Estimates, from a fitted model

For each compound: ML-estimated bulk modulus K [GPa]; ML-estimated enthalpy of formation from the elements [eV/atom]; ML-estimated point of fusion [K]; ML-estimated atomic volume [Å³ per atom]; ML-estimated Debye temperature Θ_D [kelvin]
EuNiIn₅: 61 -0.39 1030 23.1 206
ZrO₀.₁Mo₁.₉: 206 -0.19 2365 17.75 360
VAsIr: 192 -0.49 1653 14.79 342
Mn₃Al₂(EuO₄)₃: 174 -2.97 1883 11.35 494
monoclinic Sr₂PrAsO₆ (#14): 130 -2.96 2039 14.21 445
SmMn2: 67 -0.07 1318 18.82 251
cubic Er₂Ti₂S₇ (#227): 87 -1.84 1577 20.0 323
HoP3: 80 -0.89 1526 19.20 344